Estimated by a model fitted to DFT

Compound	Space group	Case	Functional	Remark	Result
baddeleyite (ZrO2)	-	nearest-neighbour pair of a single Na atom replacing Zr and the Ca_Zr substitutional defect	ML-HSE06	-	pair binding energy (Ca_Zr(0) + Na_Zr(-1) → Ca_Zr–Na_Zr(-1)) 1.04 eV
beta-Ga2O3	C2/m	complex formed by vanadium at an interstitial site and Al on the Ga site	estimated HSE06	shallow levels aren't counted	(3+/2+) charge transition level above the VBM 1.93 eV
orthorhombic Si2N2O	-	Na at a site normally held by Si as a nearest neighbour of a single La atom replacing Si	surrogate HSE06	-	binding energy (positive if they attract) (La_Si(-1) + Na_Si(-1) → La_Si–Na_Si(-2)) 0.87 eV
GaP	F-43m	Si migration by the interstitial mechanism, zinc-blende, charge 0	ML-r2SCAN	-	migration enthalpy 0.76 eV
bixbyite In2O3	-	W substituting for In as a nearest neighbour of Te on the O sublattice	estimated HSE06	-	binding energy (Fermi level at mid-gap) 0.25 eV
monoclinic HfO2	-	Sr on Hf's site next to interstitial Cr	ML-HSE06	shallow levels aren't counted	transition level above valence band (-1/-2) 4.28 eV
theta-Al2O3	-	Al vacancy beside an Y atom occupying an Al site	estimated HSE06	-	reaction energy gain for Y_Al(0) + v_Al(+1) → Y_Al–v_Al(+1) 0.38 eV
diamond	-	La on C's site next to N on C's site	ML-HSE06	shallow levels aren't counted	ε(0/-1) − E_V 4.65 eV
tetragonal SrTiO3	-	Fe atom occupying a Ti site paired with Ge on the Sr site	surrogate HSE06	-	binding energy (Fermi level at the host's own trapped hole's level) 0.1 eV
2H-WS2	P63/mmc	interstitial K adjacent to Ag at a site normally held by W	estimated HSE06	-	reaction energy gain for Ag_W(-2) + K_i(+1) → Ag_W–K_i(-1) 1.1 eV
cubic Sc2O3	Ia-3	B at a site normally held by Sc next to Ti occupying one Sc site	surrogate HSE06	shallow levels aren't counted	-2/-3 charge-state transition energy above the VBM 5.6 eV
Ge-I	-	C at a site normally held by Ge and K on the Ge sublattice on neighbouring sites	ML-predicted HSE06	-	neutral-state association energy 1.27 eV